# Machine-learning estimates (not first-principles results)

We ran ML-r2SCAN+rVV10 on tetragonal Bi<sub>2</sub>O<sub>2</sub>Se(101) on body-centered cubic W(111), coincidence cell 4 (remark: this method failed a lab check) and found that its work of separation is 2.5 J/m².
When Mg<sub>11</sub>Be<sub>8</sub>BAs<sub>5</sub>Se<sub>7</sub>S<sub>6</sub> (P3m1, No. 156) is calculated with ML-DFT (r2SCAN), the bulk modulus is 72 GPa.